Machine-learning estimates, not calculations

Calculations on Pmmn Ag3Sn (100) on a Fm-3m hafnium oxide (111) substrate with ML-predicted r2SCAN+rVV10 (remark: this method failed a lab check: work of separation) yield a work of separation of 0.59 J m-2. Calculations on I41md TaAs(101) on Fm-3m Cu(111) with ML-predicted r2SCAN+rVV10 yield a work of separation of 2.59 J m-2.